Predictions of a model fitted to DFT (not calculations)

With ML-r2SCAN+rVV10, we obtain for melt-quenched amorphous Zr₀.₉Hf₀.₀₈Si₀.₀₂O₂ (remark: a learned potential made the glass) a density of 5.80 g/cm³. Calculations on C₄H₉N [P2₁/c, monoclinic] with ML-r2SCAN yield an energy of formation of -0.12 eV per atom. With ML-r2SCAN, quasi-harmonic to first order, we obtain for Ti₂Pt₂In [P4₂/mnm, tetragonal] a mean linear thermal expansion at 300 K by r2SCAN of 9.8 10⁻⁶/K. With ML-r2SCAN, we obtain for FePt on amorphous ZrO2 (remark: a learned potential made the glass) a unrelaxed work of separation of 1.83 J/m². With ML-HSE06, we obtain for melt-quenched amorphous La₀.₈₁Si₀.₁₉O₁.₅₉ (remark: a learned potential made the glass) a predicted gap with tail states of 5.07 eV. With ML-r2SCAN with HSE06 band edges, we obtain for a LaCo₅/AlN (0001) Schottky contact (remark: this method failed a lab check) an electron barrier of 2.72 eV. With ML-r2SCAN, we obtain for a Ti₃Ga/Ge (110) Schottky contact an interface energy of 0.12 J/m². With ML-r2SCAN+U, we obtain for BaRhO(BO₃) [Pnma, orthorhombic] (at 300 K) an isotopically pure lattice thermal conductivity of 5.7 W/(m K). With ML-r2SCAN, we obtain for the (110) surface of Ca2ZnN2 [I4/mmm] (from the bulk band edges) an ionization potential of 3.64 eV. With ML-r2SCAN, we obtain for PmNbO₄ [P2/c, monoclinic] a hole mass of 2.16 m_e. With ML-r2SCAN, we obtain for La₂HfIr₃Si₄ [P4̄m2, tetragonal] a plasma frequency of 3.70 eV. Calculations on a (110)-oriented TiPt₂Cu surface [I4/mmm, tetragonal] with ML-r2SCAN+rVV10 yield a work function of 4.54 eV. Calculations on the (0001) surface of LiTi3S4 [P-3m1] with ML-r2SCAN yield a work function of 1.92 eV. Calculations on Zn-site Pm (Pm_Zn) in double perovskite Sr₂ZnMoO₆ [I4/m, tetragonal] with ML-HSE06 (remark: further charges may be stable; 4f levels left out) yield a transition level above valence band (+1/0) of 3.22 eV. With ML-r2SCAN with HSE06's shift, we obtain for melt-quenched amorphous silicon strontium oxynitride (Sr/(Si+Sr) = 0.06, N/(N+O) = 0.73) (remark: a learned potential made the glass; this method failed a lab check) a predicted Tauc gap of 4.75 eV. Calculations on ML BiOBr on a Pd (100) electrode with ML-r2SCAN+rVV10 yield a unrelaxed work of separation of 0.80 J/m². Calculations on Sr₂Nb₂Cu₄O₁₁ [P2₁, monoclinic] with ML-DD-r2SCANH with spin-orbit coupling yield a predicted band gap of 3.17 eV. With ML-r2SCAN+rVV10 with HSE06 band edges, we obtain for cubic Au (111)/orthorhombic BaAu₂P₄ (011) (remark: this method failed a lab check) an electron barrier of 0.53 eV. Calculations on Bi₂FeS₄ [R3̄m, rhombohedral] with ML-r2SCAN+rVV10 yield a hole mass of 4.8 m_e. Calculations on ScTi4N5 [Immm] with ML-r2SCAN yield an energy of formation of -1.98 eV per atom. Calculations on the trigonal SnS₂ (0001)/orthorhombic InS (010) interface with ML-r2SCAN+rVV10 (remark: this method failed a lab check) yield a work of separation of 0.19 J/m². Calculations on largely disordered ReY on a-Al₂O₃ with ML-r2SCAN (remark: a learned potential made the glass; this method failed a lab check) yield an effective work function of 3.29 eV. Calculations on ML WSSe (S side down) on a Zn (0001) electrode with ML-r2SCAN+rVV10 yield a unrelaxed work of separation of 0.45 J/m². Calculations on CdAlSiAs₃ [Cc, monoclinic] with ML-HSEsol yield a static permittivity of 11.6. With ML-r2SCAN, we obtain for Ba₇BrClF₁₂ [P6̄, hexagonal] (at 300 K) an isotopically pure lattice thermal conductivity of 1.35 W/(m K). With ML-r2SCAN+rVV10, we obtain for Ba₂ZnAsP [Pmmn, orthorhombic] (at 300 K) an isotopically pure lattice thermal conductivity of 2.07 W/(m K). With ML-r2SCAN+rVV10, we obtain for Ga (010) on NaTaO₃ (010) (remark: this method failed a lab check) a work of separation of 0.58 J/m². Calculations on a dilute Y solute in Mg [I4/mmm] with ML-r2SCAN yield a heat of solution from its element of 0.03 eV. With ML-r2SCAN, we obtain for rhodium dissolved at low concentration in Sn [I4₁/amd, tetragonal] a heat of solution from its element of -0.41 eV. With ML-HSE06+SOC, we obtain for the In₀.₃₇₅Ga₀.₆₂₅As₀.₄₃₇₅Sb₀.₅₆₂₅/In₀.₁₂₅Al₀.₈₇₅As₀.₁₂₅Sb₀.₈₇₅ heterojunction on InAs(001) (remark: this method failed a lab check) an electron barrier from the first layer into the second of 0.91 eV. With ML-r2SCAN with HSE06 band edges, we obtain for O-site C (C_O) in 9R perovskite BaSiO₃ (in the growth that favours it most) (remark: further charges may be stable) a formation energy with Fermi level in mid gap of 3.08 eV. With ML-r2SCAN, we obtain for amorphous Ti66Sb21Mg13 oxide (remark: a learned potential made the glass) a formation energy of -2.62 eV/atom.